# A fitted model's guesses for materials that may not exist

Calculations on Sr2Ag4AlBi3 in P-4m2 with ML-r2SCAN yield a predicted bandgap of 0.00 eV.
With ML-r2SCAN, we obtain for TiV3O9 in C2/c a predicted bandgap of 0.00 eV.
With ML-r2SCAN, we obtain for YZr2Si7Ni3Pt18 in Cm a predicted bandgap of 0.00 eV.
With ML-r2SCAN, we obtain for Ti6Al7 in P4/m a predicted bandgap of 0.00 eV.
With ML-r2SCAN, we obtain for ordered In0.2Ga0.8N in I-4m2 a predicted bandgap of 1.28 eV.
Calculations on Hf3Rh2Cu in P4/mmm with ML-r2SCAN yield a predicted bandgap of 0.00 eV.
Calculations on Cu13Pt2 in P-1 with ML-r2SCAN yield a predicted bandgap of 0.00 eV.
Calculations on SrMg3Al2P6Ir8 in P-3 with ML-r2SCAN yield a predicted bandgap of 0.00 eV.
With ML-r2SCAN, we obtain for KNaAgH6F9 in I422 a predicted bandgap of 4.22 eV.
Calculations on ZrNi15Si4 in P4/mmm with ML-r2SCAN yield a predicted bandgap of 0.00 eV.
With ML-r2SCAN+rVV10, we obtain for Rb3Ga2YSe6 in C2/m a predicted bandgap of 1.69 eV.
Calculations on Mg4NiSi in P4/nbm with ML-r2SCAN yield a predicted bandgap of 0.00 eV.